Formula; Space group; Case; Method; Remark; Result
O2Si; Ia-3; F interstitial (F_{i}); an ML model of the study of a defect (r2SCAN, against HSE06's band edges, with one trapped carrier's self-interaction removed); further charges may be stable; defect's formation energy in mid-gap, under the growth that favours it 1.14 eV
eulytite (Bi4O12Si3); -; Zn interstitial (Zn_{i}); an ML model of the study of a defect (r2SCAN, against HSE06's band edges); further charges may be stable; defect's formation energy in mid-gap, under the growth that favours it 2.27 eV
LiZnGaSe3; Cc; P on Se's site; an ML model of the study of a defect (r2SCAN+rVV10, against HSE06's band edges); further charges may be stable; defect's formation energy in mid-gap, under the growth that favours it 0.70 eV
polar orthorhombic O2Zr; -; Cl on the O site (ClO), in the growth limit that most favours this defect; ML-r2SCAN with HSE06 band edges; further charges may be stable; formation energy with Fermi level in mid gap 0.84 eV